| crystal | space group | case | method | remark | result |
|---|---|---|---|---|---|
| Zn (0001)/LiCl (001) (rock salt type) interface | - | - | ML-r²SCAN+rVV10 | - | interlayer distance at the interface 3.44 angstrom |
| ZnFeAl | Imma | - | ML-r2SCAN meta-GGA | - | ε$_{2}$ at 3 eV excluding the intraband (Drude) term 16.2 |
| Ge6 Ir1 Ru1 Y6 | I4/m | - | ML-r2SCAN meta-GGA | - | width of the hyperbolic region 0.000 eV |
| Ba1 Ge1 Pd2 | Cmcm | - | ML-r2SCAN meta-GGA | - | intensity reflection coefficient at 550 nm 46.5 % |
| Ba6Ga2Cu15Ru3O34 | Cmcm | - | ML-r2SCAN meta-GGA | - | site magnetic moment (max.) 1.20 μ_B |
| Ga1 La3 Te6 | Cmc2$_{1}$ | for T = 300 K | ML-r²SCAN+rVV10 | - | C$_{V}$/V 1.13 MJ/(m³ K) |
| NaLiMg7 | P-31m | - | ML-r2SCAN meta-GGA | - | elastic modulus c$_{12}$ 19 GPa |
| Li2 Pt1 Zn1 Zr4 | R$\bar{3}$m | - | ML-r2SCAN meta-GGA | probably metallic, and in good metals electrons carry most of the heat | minimum lattice thermal conductivity 0.744 W m⁻¹ K⁻¹ |